{"formula": "melt-quenched amorphous Zr32Si16Ba31Se21", "xc": "ML-r²SCAN+rVV10", "remark": "a learned potential made the glass", "mass density ρ_m [g/cm3]": 4.91}
{"formula": "GeSi7C8", "sg": "P63mc", "xc": "ML-r2SCAN", "formation energy per atom [eV atom⁻¹]": -0.21}
{"formula": "β-Ga2O3(100)–TiTe interface", "xc": "ML-r2SCAN", "interfacial energy [J m⁻²]": -3.55}
{"formula": "Mg32V7MoO40", "sg": "P4/m, no. 83", "xc": "ML-r²SCAN+U", "G [GPa]": 126}
{"formula": "Na6Mn4CrPt12", "sg": "I4/mmm", "xc": "ML-r2SCAN", "estimated energy band gap [eV]": 0.00}
{"formula": "InGaAs (12.5% In)/In0.25Al0.25Ga0.5As0.0625P0.9375 heterostructure, pseudomorphic on GaAs(110)", "xc": "ML-HSE06+SOC", "remark": "this method failed a lab check", "barrier height for holes going from the first layer to the second layer [eV]": 0.59}
{"formula": "crystalline AuRu on amorphous HfO2 with 7 O/nm² between them", "xc": "ML-r2SCAN", "remark": "a learned potential made the glass; this method failed a lab check", "effective metal work function [eV]": 6.02}
{"formula": "CuGaS2(110)/Ti2O3(01-12)", "xc": "ML-r²SCAN+rVV10", "remark": "this method failed a lab check", "work of separation per unit area [J m⁻²]": 1.11}
{"formula": "La(111) coating on AlF3(10−10)", "xc": "ML-r²SCAN+rVV10 with HSE06 band edges", "n-type Schottky barrier [eV]": 2.56}
{"formula": "Ca0.5Pb0.5Hf0.5Ti0.5O3/SrGeO3 heterostructure, pseudomorphic on BiScO3(001)", "xc": "an ML model of a dielectric-dependent hybrid+SOC", "remark": "this method failed a lab check", "barrier height for holes going from the first layer to the second layer [eV]": 1.01}
{"formula": "Nb", "case": "dilute limit of Ge doping", "xc": "ML-r2SCAN", "solution energy referenced to the solute's elemental chemical potential [eV]": -1.02}
{"formula": "Ag(111) coating on MoC(10−11)", "xc": "ML-r²SCAN+rVV10", "remark": "this method failed a lab check", "interface separation energy [J m⁻²]": 2.33}
{"formula": "Sc2VTe3", "sg": "P63/mcm, no. 193", "xc": "ML-r²SCAN+rVV10", "G [GPa]": 41.0}
{"formula": "Cr2Sb2O11", "sg": "R32", "xc": "ML-r²SCAN+U", "bulk modulus B [GPa]": 30.5}
{"formula": "Gd14SnO24", "sg": "P1, no. 1", "xc": "an ML model of a calculation of effective masses (r²SCAN on HSE06's structure, without spin-orbit coupling)", "mean hole effective mass m_h* [mₑ]": 7.4}
{"formula": "Ca2Sc2O2Se3", "sg": "P-3m1, no. 164", "xc": "ML-PBE0", "estimated energy band gap [eV]": 3.11}